Please note that all values here are machine-learned estimates of the indicated method's results, not actual calculations or measurements. Some random noise has been added.

Our ML-estimated HSE06 estimate of the pair stabilization energy (energy saved by combining two neutral defects into a neutral complex) for Zr at a site normally held by Ge and Cr at an interstitial site on neighbouring sites in SiGe (F-43m) is about 1.28 eV.
Applied to a defect pair in SiGe, ordered as zinc blende (the real alloy is random) with the N_Si substitutional defect next to Sb substituting for Si, ML-estimated HSE06 gives the pair dissociation energy (energy needed to split the neutral pair into isolated neutral defects) as 1.13 eV.
This section concerns the F_i defect added to the vacancy-centred Bi3V cluster in Si, whose neutral-interstitial binding energy in ML-estimated HSE06 is 2.3 eV.
Result for the defect in Si (Fd-3m) made by adding the W interstitial to a vacancy whose nearest neighbours include one Bi, ML-estimated HSE06 level, neutral-interstitial binding energy: 2.88 eV.
The short answer is that the ML-estimated HSE06 neutral-pair binding energy (positive when the pair is more stable than its separate neutral parts) for a complex of the Pt interstitial and a single B interstitial at nearest-neighbour separation in SiGe is 1.16 eV.
The ML-estimated HSE06 prediction for the binding energy (energy released when two neutral defects form a neutral pair) of the 1NN complex of vanadium at an interstitial site with the Pd-on-Ge substitution in SiGe (F-43m) is 1.9 eV.
Within ML-estimated HSE06, the pairing energy (isolated neutral defects minus neutral pair, positive if bound) for Ta at a site normally held by Ge next to Hf on the Si sublattice in SiGe comes to 2.10 eV.
ML-estimated HSE06 pair binding energy (neutral charge states, negative if unbound) for SiGe, ordered as zinc blende (the real alloy is random) with S on the Ge sublattice sitting right next to P at a site normally held by Si: about 1.7 eV.
If ML-estimated HSE06 is used for substitutional Mo as a nearest neighbour of the Cd_Ge substitutional defect in Ge (Fd-3m), the resulting pair binding energy (neutral charge states, negative if unbound) is -0.09 eV.
Note on substitutional Cu immediately neighbouring substitutional H on the Ge site in Ge: neutral-pair binding energy with ML-estimated HSE06 is 1.0 eV.
